# Surrogate-model predictions for materials that may not exist

- Si0.71875Ge0.21875Sn0.0625–Si heterointerface on a (001) Si0.375Ge0.625 substrate: ML-HSE06 + spin-orbit coupling (remark: this method failed a lab check) valence band offset E_v(Si0.71875Ge0.21875Sn0.0625) − E_v(Si) 0.16 eV
- BaCaS2 (Fd-3m): ML-DFT (r2SCAN) shear modulus G 30.4 GPa
- SrBe2Si2O7 (No. 166): ML-hybrid DFT (HSE06) predicted E_gap 6.84 eV
- Fm-3m RbH(110) on Fm-3m K2Te(110), fit 2: ML-r²SCAN+rVV10 with HSE06 band edges valence band offset E_v(RbH) − E_v(K2Te) -0.53 eV
- YTmO3 (No. 62), O vacancy hopping, ion charge: -2, path: the easiest: ML-r²SCAN on a learned potential's paths diffusion barrier 0.44 eV
- Sr7Cd4As4Te5 (No. 166), neutral missing Te atom (VTe), at the Te-rich extreme: ML-r²SCAN+rVV10 formation energy 4.52 eV
- amorphous Si35Ge38Se20Bi7: ML-DFT (r2SCAN) (remark: a learned potential made the glass) total dielectric constant (electronic + ionic) 18.2
- PrMg2Al2 (No. 129), Al vacancy hopping, path: the easiest: ML-r²SCAN on a learned potential's paths diffusion barrier 0.87 eV
- CaYCuSe2S (No. 63): ML-DFT (r2SCAN) CBM effective mass 0.64 m_e
- Be4SeS3 (No. 160), Se antisite on the Be site (SeBe): ML-hybrid DFT (HSE06) (remark: further charges may be stable) (−/0) level relative to the valence band maximum 2.19 eV
- Fm-3m NaCl(100) on P-4m2 AlGaAs2(100) [zincblende (110)]: ML-r²SCAN+rVV10 with HSE06 band edges valence band offset E_v(NaCl) − E_v(AlGaAs2) -3.84 eV
- a-B31.3Ba6.3Zr4.2O51.9N6.4: ML-r²SCAN+rVV10 (remark: a learned potential made the glass) material density 3.24 g/cm³
- Mo2O3I4 (C2/m): ML-hybrid DFT (HSE06) predicted E_gap 0.11 eV
- Bi4Sb6Pb5S20 (No. 63): ML-hybrid DFT (HSE06) ε_∞ 11.1
- MoTe (0001) (No. 176): an ML model of the study of adsorption in HSE06 (starting from r²SCAN's structures) E_ads of OH (HSE06) 1.05 eV
- Sr2NI(0001) on an InP(110) substrate: ML-r²SCAN+rVV10 (remark: this method failed a lab check) W_sep 0.22 J/m2
- PtCoO2(0001) on an InF3(01-12) substrate: ML-r²SCAN+rVV10 with HSE06 band edges (remark: this method failed a lab check) φ_Bn 1.15 eV
- Pa-3 SrN2O6(110) on R-3m Ca2AsI(10-14): ML-r²SCAN+rVV10 with HSE06 band edges valence band offset E_v(SrN2O6) − E_v(Ca2AsI) -4.87 eV
- Zr6O9N2 (11-20) (No. 167): ML-r²SCAN+rVV10 γ_surf 1.48 J/m2
- Ru2PdAu (No. 65): ML-DFT (r2SCAN) E_form 0.15 eV per atom
- Os4Mo13 (C2/m), Mo migration by the interstitial mechanism, path: the easiest: ML-r²SCAN on a learned potential's paths diffusion barrier 0.45 eV
- monolayer PdSe2 on Ru(0001): ML-r²SCAN+rVV10 work of separation without relaxation 3.44 J/m2
- Al2SiTe2 (P3m1), neutral Te vacancy, Te-rich: ML-r²SCAN+rVV10 formation energy 2.87 eV
- RbSnI3 (No. 131): ML-r²SCAN+rVV10 predicted E_gap 0.47 eV
- Ni5GaAl2 (No. 139): ML-DFT (r2SCAN) plasma energy ħω_p 4.82 eV
- largely disordered Al3Pt/a-Al2O3: ML-DFT (r2SCAN) (remark: a learned potential made the glass; this method failed a lab check) effective work function (EWF) 3.64 eV
- CsHf2Ti3NbO13 (120) (No. 11): ML-DFT (r2SCAN) VBM depth below vacuum 6.63 eV
- In0.25Ga0.75As–Al0.3125Ga0.6875As heterointerface on a (001) InP substrate: ML-HSE06 + spin-orbit coupling (remark: this method failed a lab check) valence band offset E_v(In0.25Ga0.75As) − E_v(Al0.3125Ga0.6875As) 0.09 eV
- Pbca PdSe2(001) on I-43m Ca4Al6O13(100): ML-r²SCAN+rVV10 with HSE06 band edges valence band offset E_v(PdSe2) − E_v(Ca4Al6O13) 1.75 eV
- Fe5Ga2Si (No. 139), neutral missing Fe atom (VFe), at the Fe-rich extreme: ML-DFT (r2SCAN) formation energy 0.58 eV
- HoInO3 (No. 62): ML-r²SCAN+rVV10 static k value 26.9
- Ta2YMo6 (No. 12): ML-DFT (r2SCAN) E_form 0.01 eV per atom